According to ML-r2SCAN+rVV10 with HSE06 band edges, a hexagonal Ru (10-10) contact to rhombohedral Ga2O3 (10-11) (remark: this method failed a lab check) has an n-SBH of 1.07 eV.
At the ML-r2SCAN+rVV10 with HSE06 band edges level, a rhombohedral NiS (10-11) contact to cubic Ge (111), lattice match 2 (remark: this method failed a lab check) shows an n-SBH of 0.71 eV.
According to ML-r2SCAN+rVV10 with HSE06 band edges, a fcc Pb (111) contact to pyroxene-type BiGaO3 (001) (remark: this method failed a lab check) has an n-SBH of 0.22 eV.
According to ML-r2SCAN+rVV10 with HSE06 band edges, I4/mcm Zr2Si(211) on P-62m SrAs(10-10) (remark: this method failed a lab check) has an n-SBH of -0.15 eV.
At the ML-r2SCAN+rVV10 with HSE06 band edges level, a fcc Ag (111) contact to trigonal MgI2 (0001) (remark: this method failed a lab check) shows an n-SBH of 1.02 eV.
According to ML-r2SCAN+rVV10 with HSE06 band edges, a hcp Er (10-10) contact to tetragonal AgAuF4 (100) (remark: this method failed a lab check; 4f levels left out) has an n-SBH of 0.84 eV.
At the ML-r2SCAN+rVV10 with HSE06 band edges level, a marcasite-type NiSb2 (101) contact to cubic SnTe (111) (remark: this method failed a lab check) shows an n-SBH of 0.48 eV.
According to ML-r2SCAN+rVV10 with HSE06 band edges, a cubic YIr2 (100) contact to tetragonal InGaSb2 (001) [zincblende (100)] (remark: this method failed a lab check) has an n-SBH of 0.10 eV.
At the ML-r2SCAN+rVV10 with HSE06 band edges level, a cubic ScPd3 (110) contact to orthorhombic CaB2O4 (001) (remark: this method failed a lab check) shows an n-SBH of 2.63 eV.
At the ML-r2SCAN+rVV10 with HSE06 band edges level, P6/mmm TaB2(10-11) on I-42d CuGaTe2(110) (remark: this method failed a lab check) shows an n-SBH of 0.62 eV.
At the ML-r2SCAN+rVV10 with HSE06 band edges level, a cementite-type Cr3C (010) contact to cubic CdSe (110) (remark: this method failed a lab check) shows an n-SBH of -0.34 eV.
According to ML-r2SCAN+rVV10 with HSE06 band edges, Fm-3m Pt(100) on Ima2 Ca2Al2O5(010) (remark: this method failed a lab check) has an n-SBH of 2.83 eV.